A fitted model's guesses for possibly hypothetical materials:

| compound | symmetry | theory | speed of longitudinal sound waves [km s⁻¹] |
|---|---|---|---|
| Zr6BeTe2 | P-62m | ML-r²SCAN | 5.3 |
| Cd3S2O | Cc | ML-r2SCAN+rVV10 | 4.2 |
| Sc2Ag4Pd5 | I4/mmm | ML-r²SCAN | 4.4 |
| Mg2Zr3Mn2 | P3m1 | ML-r²SCAN | 4.8 |
| Li3NbO4 | Pm | ML-r²SCAN | 6.6 |
| Nb6Ni16Ge7 | Fm-3m | ML-r²SCAN | 6.2 |
| La2MnGeC | Cm | ML-r²SCAN | 4.3 |
| CoNb14Mo | P4/mmm | ML-r²SCAN | 5.2 |
| G-phase Ta6Co16Ge7 | - | ML-r²SCAN | 5.7 |
| Sr2VO4F | Pnnm | ML-r²SCAN | 5.3 |
| Ti2CoNiPt2Sn2 | P-4m2 | ML-r²SCAN | 4.6 |
| YRuIn5 | P4/mmm | ML-r²SCAN | 4.1 |